# A fitted model's guesses for possibly hypothetical materials (not simulated directly)

amorphous B58C25N17 at 2.970 g/cm³ by ML-r²SCAN+rVV10 (remark: a learned potential made the glass) -> avg. bond length 1.617 Å
amorphous Si0.54B0.38La0.08O0.625N0.764 by ML-r²SCAN+rVV10 (remark: a learned potential made the glass) -> avg. bond length 1.742 Å